Within ML-HSE06 hybrid DFT, Ce2NCl3 in Ibam is found to have a predicted least direct gap of 3.81 eV.
C6H15ClN2Se in P-1 was studied in ML-HSE06 hybrid DFT, where its predicted least direct gap equals 4.52 eV.
KNaB2Br8 in P21/c was studied in ML-HSE06 hybrid DFT, where its predicted least direct gap equals 5.83 eV.
Within ML-HSE06 hybrid DFT, Na2MnZr6Cl15 in Pc is found to have a predicted least direct gap of 1.91 eV.
Within ML-r2SCAN meta-GGA, Rb3GdAs2O6 in P-3m1 is found to have a predicted least direct gap of 3.82 eV.
Within ML-r2SCAN+U, Cs3PuCl6 in P21/c is found to have a predicted least direct gap of 2.06 eV.
Within ML-r2SCAN meta-GGA, LiLa2SbS5 in Pnma is found to have a predicted least direct gap of 1.66 eV.
Cs2Cu2HfS4 in C2/m was studied in ML-r2SCAN meta-GGA, where its predicted least direct gap equals 0.45 eV.
Zn2MgSe3 in I-4m2 was studied in ML-HSE06 hybrid DFT, where its predicted least direct gap equals 2.75 eV.
Within ML-r2SCAN meta-GGA, LaTaO2(TeO3)2 in Cmce is found to have a predicted least direct gap of 3.45 eV.
C10H10BCl2F4In in Pmmn was studied in ML-HSE06 hybrid DFT, where its predicted least direct gap equals 4.42 eV.
AsBrO2F6 in P2/c was studied in ML-HSE06 hybrid DFT, where its predicted least direct gap equals 3.80 eV.
TiO(PO3)2 in P21/m was studied in ML-HSE06 hybrid DFT, where its predicted least direct gap equals 4.42 eV.
Within ML-HSE06 hybrid DFT, Pd2PuO6 in P42/mnm is found to have a predicted least direct gap of 1.30 eV.
InFe4NiO7 in P2/m was studied in ML-HSE06+D3, where its predicted least direct gap equals 1.51 eV.
Within ML-r2SCAN+D4, Na2BrCl in R-3m is found to have a predicted least direct gap of 5.16 eV.
Al2In2Pb2O9 in Pbca was studied in ML-r2SCAN meta-GGA, where its predicted least direct gap equals 1.97 eV.
Within ML-r2SCAN+rVV10, SbXeF7 in P21/c is found to have a predicted least direct gap of 3.35 eV.
Within ML-HSE06 hybrid DFT, Hf3Ti3Mo3Ir3O22 in P1 is found to have a predicted least direct gap of 1.58 eV.
In7VI12 in R-3 was studied in ML-r2SCAN meta-GGA, where its predicted least direct gap equals 0.67 eV.
BaTiB6Pb6O18 in P-3c1 was studied in ML-r2SCAN+rVV10, where its predicted least direct gap equals 2.95 eV.
Within ML-r2SCAN+rVV10, CdZnGeSe4 in I-4 is found to have a predicted least direct gap of 1.64 eV.
Na2CaCeBr8 in P2/m was studied in ML-r2SCAN+rVV10, where its predicted least direct gap equals 1.08 eV.
BiGa3O6 in P63/mmc was studied in ML-r2SCAN+rVV10, where its predicted least direct gap equals 3.13 eV.